Predictions of a model fitted to DFT for materials that may not exist (not first-principles results)

With ML-r²SCAN, we obtain for VSc on amorphous HfSiO4 (remark: a learned potential made the glass) a unrelaxed work of separation of 3.24 J/m². Calculations on O in Al at 900 K with ML-r²SCAN yield a free energy of segregation to grain boundaries of -0.29 eV. Calculations on orthorhombic Pd2RbS3 in Cmcm, No. 63 with ML-r2SCAN+rVV10 (remark: without LO-TO splitting) yield a highest zone-center phonon of 389 cm⁻¹. Calculations on a H interstitial defect in cubic PtScSb in F-43m, No. 216 with an ML model of the study of a defect (r2SCAN+rVV10, against HSE06's band edges) (remark: further charges may be stable) yield a defect's formation energy in mid-gap, under the growth that favours it of 1.65 eV. Calculations on melt-quenched amorphous Si-Al-La-O (cation ratio Si:Al:La = 61:23:16) with ML-r²SCAN (remark: a learned potential made the glass) yield a formation energy of -3.10 eV/atom. With an ML model of a dielectric-dependent hybrid+SOC, we obtain for a La0.5Bi0.5Al0.75Sc0.25O3/KTaxNb1−xO3 (x = 0.5) heterostructure on Ba0.5Pb0.5TiO3(001) (remark: this method failed a lab check) a hole barrier from the first layer into the second of 0.41 eV. With ML-r²SCAN, we obtain for the (10-18) surface of Ti3Re2AlS4 in P63/mmc a work function of 4.24 eV. With ML-PBEsol, we obtain for cubic VCe3C4 in Pm-3m, No. 221 a shear modulus of 72 GPa. With ML-r²SCAN, we obtain for orthorhombic Al2PtY in Pmmm, No. 47 a shear modulus of 59 GPa. With ML-r2SCAN with HSE06 band edges, we obtain for TaPt3 on Si(111), with segregated Ca (remark: this method failed a lab check) an electron barrier of 0.57 eV. Calculations on the (100) surface of Na2Lu2B2TeO10 in P21/c with ML-r²SCAN yield a surface energy of 0.84 J/m². Calculations on the (10-1) facet of triclinic TiCa16Si7O32 in P1, No. 1 with ML-r²SCAN yield a surface energy of 1.00 J/m². With ML-r2SCAN with HSE06 band edges, we obtain for a Li interstitial defect in orthorhombic Ir2S3 in Pbcn, No. 60 (remark: further charges may be stable) a transition level above valence band (+1/0) of 1.78 eV. With ML-r2SCAN+rVV10 with HSE06 band edges, we obtain for a R-3m cesium oxide (0001)/P2_1 HZO(001) [ferroelectric hafnia (100)] junction a valence offset (film less substrate) of 4.72 eV. With ML-r²SCAN, we obtain for monoclinic BiSr2K2AsO6 in P2_1, No. 4 a bulk modulus of 39.2 GPa. With ML-r²SCAN, we obtain for triclinic Zn3Li3SbAs2O12 in P-1, No. 2 (at a temperature of 300 K) an isotopically pure lattice thermal conductivity of 4.0 W/(m K). Calculations on Ti as a dilute alloying solute in hexagonal Cr in P6_3/mmc, No. 194 with ML-r²SCAN yield a heat of solution from its element of 0.19 eV. Calculations on P63/mmc Zn(10-10) on P-3m1 Ge2Sb2Te5(0001) with ML-r2SCAN+rVV10 with HSE06 band edges (remark: this method failed a lab check) yield an electron barrier of -0.06 eV. With ML-r²SCAN, we obtain for cubic MgRbBO3 in P2_13, No. 198 a static dielectric constant of 5.94. Calculations on a-Co-Ni-Sr (20 at.% Ni and 15 at.% Sr, balance Co) with ML-r²SCAN (remark: a learned potential made the glass) yield a formation energy of 0.14 eV/atom. With ML-r²SCAN, we obtain for the (131) facet of orthorhombic IrNb14Ta in Cmmm, No. 65 a work function of 4.53 eV. Calculations on a neutral missing N atom in rhombohedral NbHfN2 in R-3m, No. 166 (N-rich limit) with ML-r²SCAN yield a formation energy of 2.30 eV. With ML-r2SCAN+U, we obtain for triclinic PaMgZn2O6 in P-1, No. 2 an electron effective mass of 7.8 electron masses. With ML-r2SCAN+rVV10, we obtain for triclinic C20H17ClV2O4 in P1, No. 1 a hole mass of 22.9 m_e. Calculations on the (130) surface of RuGa2Al in Cmcm with ML-r²SCAN yield a work function of 4.38 eV. Calculations on gold(001) on top of calcium oxide (110) with ML-r2SCAN+rVV10 with HSE06 band edges yield an electron barrier of 2.82 eV. With ML-HSEsol, we obtain for MgSnAsP in I212121 (remark: without LO-TO splitting) a highest zone-center phonon of 347 cm⁻¹. Calculations on P4/nmm ZrS(001) on Pnma GeS(100) with ML-r2SCAN+rVV10 (remark: this method failed a lab check) yield a work of separation of 0.50 J/m². Calculations on Fd-3m C(110) on F-43m InP(100) with ML-r2SCAN+rVV10 with HSE06 band edges yield a valence offset (film less substrate) of -0.45 eV. Calculations on monoclinic Ru11CaO48 in C2, No. 5 with ML-HSE06 yield an estimated band gap of 1.88 eV. With ML-r2SCAN+rVV10, we obtain for melt-quenched amorphous Al30Ca11.9B5.7O26.2N26.2 (remark: a learned potential made the glass) a density of 2.88 g/cm³. With ML-r²SCAN, we obtain for Cu8TeO2S5 in P-1 a shear modulus of 19.4 GPa.